Predictions of a model fitted to DFT for real and hypothetical materials

Compound; Symmetry; Case; Method; Remark; Result
orthorhombic CsBa6CuPo3F29; Imm2, #44; -; ML-DFT-HSE06; -; predicted E_gap 1.28 eV
tetragonal Ni4In2GaFe; P-4m2, #115; -; ML-DFT-r2SCAN; -; ρ(300 K) 14.5 uOhm cm
tetragonal CaSr6Y2(101) slab; P4/mmm, #123; -; ML-DFT-r2SCAN; -; electron work function 2.72 eV
orthorhombic ZrCoP2; Pmc21, #26; -; ML-DFT-r2SCAN; -; predicted E_gap 0.00 eV
Pm-3m TaIr3(110) on Pbcn CaNb2O6(100), fit 2; -; -; ML-r2SCAN+rVV10; this method failed a lab check; work of separation 1.79 J/m^2
orthorhombic Ni2As; Cmc21, #36; -; ML-DFT-r2SCAN; -; K0 172 GPa
hexagonal Sr3Al4Sn2; P-62m, #189; -; ML-DFT-r2SCAN; without LO-TO splitting; maximum zone-center phonon frequency (no LO-TO splitting) 299 cm⁻¹
RbN3 (100) on a CuInS2 (110) substrate; -; -; ML-r2SCAN+rVV10 with HSE06 band edges; -; valence band offset of RbN3 with respect to CuInS2 -2.06 eV
Ti8Mn4N; R-3m; (0001) surface; ML-DFT-r2SCAN; -; electron work function 3.95 eV
monoclinic Mg2ScTaN4; P2/m, #10; -; ML-DFT-r2SCAN; -; me* 0.37 m_0
tetragonal SrBe11As2P6; I-4m2, #119; temperature: 300; ML-r2SCAN+rVV10; -; κL (avg., isotopically pure, 300 K, r2SCAN-BTE) 8.4 W/mK
ScPd2Ga/c-BN (001); -; -; ML-DFT-r2SCAN; -; interface energy E_int 3.44 J/m^2